Output of a DFT surrogate for materials that may not exist (not calculations).

Crystal	Theory	Remark	Result
ZnO/Al0.875Ga0.125N on GaN(0001)	ML-HSE06 with spin–orbit coupling	this method failed a lab check	valence band step from Al₀.₈₇₅Ga₀.₁₂₅N to ZnO 0.6 eV
AlGaAs (Al content 25%)/InGaP (In content 56.25%), (110) orientation, at the in-plane lattice constant of GaAs	ML-HSE06 with spin–orbit coupling	this method failed a lab check	valence band step from In₀.₅₆₂₅Ga₀.₄₃₇₅P to Al₀.₂₅Ga₀.₇₅As 0.3 eV
InAs0.875Sb0.125/Al0.125Ga0.875Sb on In0.3125Al0.6875Sb(001)	ML-HSE06 with spin–orbit coupling	this method failed a lab check	valence band step from Al₀.₁₂₅Ga₀.₈₇₅Sb to InAs₀.₈₇₅Sb₀.₁₂₅ -0.4 eV
CdMgSe (Cd content 93.75%)/Al₀.₆₂₅Ga₀.₃₇₅As₀.₆₂₅P₀.₃₇₅, (110) orientation, at the in-plane lattice constant of ZnTe	ML-HSE06 with spin–orbit coupling	this method failed a lab check	valence band step from Al₀.₆₂₅Ga₀.₃₇₅As₀.₆₂₅P₀.₃₇₅ to Cd₀.₉₃₇₅Mg₀.₀₆₂₅Se -0.8 eV
Zn0.5Cd0.5Se/GaAs0.5625Sb0.4375 on InP(001)	ML-HSE06 with spin–orbit coupling	this method failed a lab check	valence band step from GaAs₀.₅₆₂₅Sb₀.₄₃₇₅ to Zn₀.₅Cd₀.₅Se -1.2 eV
In0.75Ga0.25P/In0.5Al0.1875Ga0.3125As0.8125P0.1875 on InP(110)	ML-HSE06 with spin–orbit coupling	this method failed a lab check	valence band step from In₀.₅Al₀.₁₈₇₅Ga₀.₃₁₂₅As₀.₈₁₂₅P₀.₁₈₇₅ to In₀.₇₅Ga₀.₂₅P -0.2 eV
CdS/GaPSb (Sb content 68.75%), (001) orientation, at the in-plane lattice constant of HgSe	ML-HSE06 with spin–orbit coupling	this method failed a lab check	valence band step from GaP₀.₃₁₂₅Sb₀.₆₈₇₅ to CdS -1.7 eV
InAs/Al₀.₁₂₅Ga₀.₈₇₅As₀.₀₆₂₅Sb₀.₉₃₇₅, (001) orientation, at the in-plane lattice constant of GaAs₀.₁₈₇₅Sb₀.₈₁₂₅	ML-HSE06 with spin–orbit coupling	this method failed a lab check	valence band step from Al₀.₁₂₅Ga₀.₈₇₅As₀.₀₆₂₅Sb₀.₉₃₇₅ to InAs -0.5 eV
In0.25Al0.3125Ga0.4375N/Al0.875Ga0.125N on Al0.1875Ga0.8125N(10−10)	ML-HSE06 with spin–orbit coupling	this method failed a lab check	valence band step from Al₀.₈₇₅Ga₀.₁₂₅N to In₀.₂₅Al₀.₃₁₂₅Ga₀.₄₃₇₅N 0.6 eV
AlP/In₀.₅Al₀.₅As₀.₈₁₂₅P₀.₁₈₇₅, (001) orientation, at the in-plane lattice constant of GaAs₀.₃₇₅Sb₀.₆₂₅	ML-HSE06 with spin–orbit coupling	this method failed a lab check	valence band step from In₀.₅Al₀.₅As₀.₈₁₂₅P₀.₁₈₇₅ to AlP -0.3 eV
Si0.90625Ge0.09375/GaSb on GaSb(001)	ML-HSE06 with spin–orbit coupling	this method failed a lab check	valence band step from GaSb to Si₀.₉₀₆₂₅Ge₀.₀₉₃₇₅ -0.2 eV
GaAs/GaAs0.9375Sb0.0625 on In0.375Al0.3125Ga0.3125As(001)	ML-HSE06 with spin–orbit coupling	this method failed a lab check	valence band step from GaAs₀.₉₃₇₅Sb₀.₀₆₂₅ to GaAs -0.1 eV
Cd0.5Mg0.5Te/MgTe on ZnTe(001)	ML-HSE06 with spin–orbit coupling	this method failed a lab check	valence band step from MgTe to Cd₀.₅Mg₀.₅Te 0.4 eV
InGaAs (In content 75%)/In₀.₅Al₀.₃₁₂₅Ga₀.₁₈₇₅As₀.₈₁₂₅P₀.₁₈₇₅, (001) orientation, at the in-plane lattice constant of GaSb	ML-HSE06 with spin–orbit coupling	this method failed a lab check	valence band step from In₀.₅Al₀.₃₁₂₅Ga₀.₁₈₇₅As₀.₈₁₂₅P₀.₁₈₇₅ to In₀.₇₅Ga₀.₂₅As 0.1 eV
In₀.₀₆₂₅Al₀.₈₁₂₅Ga₀.₁₂₅N/AlN, (0001) orientation, at the in-plane lattice constant of GaN	ML-HSE06 with spin–orbit coupling	this method failed a lab check	valence band step from AlN to In₀.₀₆₂₅Al₀.₈₁₂₅Ga₀.₁₂₅N 0.0 eV
In0.3125Al0.6875As0.375Sb0.625/Al0.875Ga0.125Sb on InP(001)	ML-HSE06 with spin–orbit coupling	this method failed a lab check	valence band step from Al₀.₈₇₅Ga₀.₁₂₅Sb to In₀.₃₁₂₅Al₀.₆₈₇₅As₀.₃₇₅Sb₀.₆₂₅ -0.1 eV
ZnS0.1875Te0.8125/In0.625Ga0.375As on InP(110)	ML-HSE06 with spin–orbit coupling	this method failed a lab check	valence band step from In₀.₆₂₅Ga₀.₃₇₅As to ZnS₀.₁₈₇₅Te₀.₈₁₂₅ -0.2 eV
InGaSb (In content 6.25%)/Hg₀.₃₇₅Cd₀.₆₂₅S₀.₆₂₅Te₀.₃₇₅, (001) orientation, at the in-plane lattice constant of InAs	ML-HSE06 with spin–orbit coupling	this method failed a lab check	valence band step from Hg₀.₃₇₅Cd₀.₆₂₅S₀.₆₂₅Te₀.₃₇₅ to In₀.₀₆₂₅Ga₀.₉₃₇₅Sb 0.9 eV
Si/Si0.8125Zn0.15625Sn0.03125 on Si(001)	ML-HSE06 with spin–orbit coupling	this method failed a lab check	valence band step from Si₀.₈₁₂₅Zn₀.₁₅₆₂₅Sn₀.₀₃₁₂₅ to Si -0.3 eV
ZnO/AlGaN (Al content 25%), (101̄0) orientation, at the in-plane lattice constant of ZnO	ML-HSE06 with spin–orbit coupling	this method failed a lab check	valence band step from Al₀.₂₅Ga₀.₇₅N to ZnO 0.1 eV
SiGe (Ge content 84.375%)/ZnS, (110) orientation, at the in-plane lattice constant of GaAs₀.₈₇₅P₀.₁₂₅	ML-HSE06 with spin–orbit coupling	this method failed a lab check	valence band step from ZnS to Si₀.₁₅₆₂₅Ge₀.₈₄₃₇₅ 2.0 eV
AlGaAs (Al content 87.5%)/AlGaAs (Al content 31.25%), (001) orientation, at the in-plane lattice constant of GaAs	ML-HSE06 with spin–orbit coupling	this method failed a lab check	valence band step from Al₀.₃₁₂₅Ga₀.₆₈₇₅As to Al₀.₈₇₅Ga₀.₁₂₅As -0.3 eV
In₀.₅₆₂₅Al₀.₀₆₂₅Ga₀.₃₇₅As/In₀.₃₁₂₅Al₀.₆₈₇₅As₀.₈₇₅P₀.₁₂₅, (001) orientation, at the in-plane lattice constant of AlAs₀.₆₂₅Sb₀.₃₇₅	ML-HSE06 with spin–orbit coupling	this method failed a lab check	valence band step from In₀.₃₁₂₅Al₀.₆₈₇₅As₀.₈₇₅P₀.₁₂₅ to In₀.₅₆₂₅Al₀.₀₆₂₅Ga₀.₃₇₅As 0.3 eV
AlGaAs (Al content 93.75%)/In₀.₅Al₀.₅As₀.₃₇₅P₀.₆₂₅, (001) orientation, at the in-plane lattice constant of GaAs	ML-HSE06 with spin–orbit coupling	this method failed a lab check	valence band step from In₀.₅Al₀.₅As₀.₃₇₅P₀.₆₂₅ to Al₀.₉₃₇₅Ga₀.₀₆₂₅As 0.0 eV
GaAsSb (Sb content 87.5%)/InP, (001) orientation, at the in-plane lattice constant of GaSb	ML-HSE06 with spin–orbit coupling	this method failed a lab check	valence band step from InP to GaAs₀.₁₂₅Sb₀.₈₇₅ 0.8 eV
In0.375Al0.0625Ga0.5625P/Al0.5625Ga0.4375As0.6875Sb0.3125 on GaAs(001)	ML-HSE06 with spin–orbit coupling	this method failed a lab check	valence band step from Al₀.₅₆₂₅Ga₀.₄₃₇₅As₀.₆₈₇₅Sb₀.₃₁₂₅ to In₀.₃₇₅Al₀.₀₆₂₅Ga₀.₅₆₂₅P -0.7 eV
In0.4375Ga0.5625As/In0.3125Al0.6875P on Al0.9375Ga0.0625As(001)	ML-HSE06 with spin–orbit coupling	this method failed a lab check	valence band step from In₀.₃₁₂₅Al₀.₆₈₇₅P to In₀.₄₃₇₅Ga₀.₅₆₂₅As 0.9 eV
Al₀.₅Ga₀.₅As₀.₅Sb₀.₅/In₀.₆₈₇₅Ga₀.₃₁₂₅As₀.₁₈₇₅P₀.₈₁₂₅, (001) orientation, at the in-plane lattice constant of InP	ML-HSE06 with spin–orbit coupling	this method failed a lab check	valence band step from In₀.₆₈₇₅Ga₀.₃₁₂₅As₀.₁₈₇₅P₀.₈₁₂₅ to Al₀.₅Ga₀.₅As₀.₅Sb₀.₅ 0.4 eV
In0.25Al0.375Ga0.375As/InAs0.9375P0.0625 on InAs0.125P0.875(001)	ML-HSE06 with spin–orbit coupling	this method failed a lab check	valence band step from InAs₀.₉₃₇₅P₀.₀₆₂₅ to In₀.₂₅Al₀.₃₇₅Ga₀.₃₇₅As -0.2 eV
In0.8125Ga0.1875As0.5625P0.4375/GaP on GaAs(001)	ML-HSE06 with spin–orbit coupling	this method failed a lab check	valence band step from GaP to In₀.₈₁₂₅Ga₀.₁₈₇₅As₀.₅₆₂₅P₀.₄₃₇₅ 0.3 eV
Si0.4375Ge0.4375Sn0.125/Si0.90625Sn0.09375 on Si0.59375Ge0.40625(001)	ML-HSE06 with spin–orbit coupling	this method failed a lab check	valence band step from Si₀.₉₀₆₂₅Sn₀.₀₉₃₇₅ to Si₀.₄₃₇₅Ge₀.₄₃₇₅Sn₀.₁₂₅ 0.5 eV
ZnCdS (Zn content 56.25%)/In₀.₅Al₀.₂₅Ga₀.₂₅As₀.₃₁₂₅P₀.₆₈₇₅, (001) orientation, at the in-plane lattice constant of MgS₀.₆₈₇₅Se₀.₃₁₂₅	ML-HSE06 with spin–orbit coupling	this method failed a lab check	valence band step from In₀.₅Al₀.₂₅Ga₀.₂₅As₀.₃₁₂₅P₀.₆₈₇₅ to Zn₀.₅₆₂₅Cd₀.₄₃₇₅S -1.0 eV